1. orthorhombic Tl2PbPaCl8 [Pmmm]: ML-r²SCAN+rVV10 shifted to the HSE06 gap direct absorption at 589 nm 0.0 per μm
2. tetragonal Al2GaO4 [P4_122]: ML-r²SCAN+U shifted to the HSE06 gap direct absorption at 589 nm 0.0 per μm
3. trigonal CsNaPtBr6 [P312]: ML-r²SCAN+rVV10 shifted to the HSE06 gap direct absorption at 589 nm 0.0 per μm
4. cubic SrV2O2F8 [I2_13]: ML-r²SCAN+rVV10 shifted to the HSE06 gap direct absorption at 589 nm 0.0 per μm
5. orthorhombic Li2Tl2Si2Hg3O9 [Pnma]: ML-r²SCAN shifted to the HSE06 gap direct absorption at 589 nm 0.0 per μm
6. trigonal Sr6N3Br2Cl [P-3m1]: ML-r²SCAN shifted to the HSE06 gap direct absorption at 589 nm 0.0 per μm
7. La5Br6Cl4F5 [P-1]: ML-r²SCAN+rVV10 shifted to the HSE06 gap direct absorption at 589 nm 0.0 per μm
8. monoclinic LaYTeSeS [C2/m]: ML-r²SCAN+rVV10 shifted to the HSE06 gap direct absorption at 589 nm 0.2 per μm
9. AcSc2IO8 [Cmmm]: ML-r²SCAN shifted to the HSE06 gap direct absorption at 589 nm 0.0 per μm
10. GeS2 [I-42d]: ML-r²SCAN+rVV10 shifted to the HSE06 gap direct absorption at 589 nm 0.0 per μm
11. Ca2SnSe4 [Pbam]: ML-r²SCAN+rVV10 shifted to the HSE06 gap direct absorption at 589 nm 7.0 per μm
12. cubic K3BiO3 [P2_13]: ML-r²SCAN shifted to the HSE06 gap + spin-orbit coupling direct absorption at 589 nm 0.0 per μm
13. trigonal rubidium aluminum tungstate [P-3m1]: ML-r²SCAN shifted to the HSE06 gap direct absorption at 589 nm 0.0 per μm
14. trigonal BaSr2As2 [P-3m1]: ML-r²SCAN+rVV10 shifted to the HSE06 gap direct absorption at 589 nm 0.3 per μm
15. rhombohedral Ba3YTeP3Se11 [R3]: ML-r²SCAN+rVV10 shifted to the HSE06 gap direct absorption at 589 nm 0.0 per μm
16. rhombohedral LiCrSe2 [R3m]: ML-r²SCAN shifted to the HSE06 gap direct absorption at 589 nm 2.9 per μm
17. Si3H7ClN8 [P-1]: ML-r²SCAN+rVV10 shifted to the HSE06 gap direct absorption at 589 nm 0.0 per μm
18. triclinic Tl20H12Br2O2 [P-1]: ML-r²SCAN+rVV10 shifted to the HSE06 gap direct absorption at 589 nm 9.2 per μm
19. monoclinic TlCoRuCl6 [C2]: ML-r²SCAN+U+rVV10 shifted to the HSE06 gap direct absorption at 589 nm 1.1 per μm
20. monoclinic Sr6NiRu2O12 [C2/m]: ML-r²SCAN+U shifted to the HSE06 gap direct absorption at 589 nm 0.1 per μm
21. K2TlI3 [Immm]: ML-r²SCAN+rVV10 shifted to the HSE06 gap direct absorption at 589 nm 0.0 per μm
22. ScInTeO6 [P-31c]: ML-r²SCAN shifted to the HSE06 gap direct absorption at 589 nm 0.0 per μm
23. monoclinic Cs4CaO3 [P2_1]: ML-r²SCAN+rVV10 shifted to the HSE06 gap direct absorption at 589 nm 0.0 per μm
24. trigonal Ca15Be2Nb7W7N37 [P3]: ML-r²SCAN shifted to the HSE06 gap direct absorption at 589 nm 0.1 per μm
25. monoclinic Fr6Pt5I6F10 [C2/m]: ML-r²SCAN+rVV10 shifted to the HSE06 gap direct absorption at 589 nm 0.0 per μm
26. K3CeSc3S2O6 [Cm]: ML-r²SCAN+rVV10 shifted to the HSE06 gap direct absorption at 589 nm 0.0 per μm
27. triclinic CuTaAsO6 [P-1]: ML-r²SCAN shifted to the HSE06 gap direct absorption at 589 nm 0.0 per μm
28. tetragonal Pt4Se5 [P4_2/nmc]: ML-r²SCAN shifted to the HSE06 gap direct absorption at 589 nm 15.3 per μm
29. orthorhombic Mg4Np2SiTeBr2O5 [Cmcm]: ML-r²SCAN+rVV10 shifted to the HSE06 gap direct absorption at 589 nm 0.3 per μm
30. monoclinic CdAs2S4 [C2/m]: ML-r²SCAN+rVV10 shifted to the HSE06 gap direct absorption at 589 nm 2.1 per μm
31. C7H3N4Br [P21]: ML-r²SCAN+rVV10 shifted to the HSE06 gap direct absorption at 589 nm 0.0 per μm
32. Mg16Al2CuC4O28 [C2]: ML-r²SCAN shifted to the HSE06 gap direct absorption at 589 nm 0.0 per μm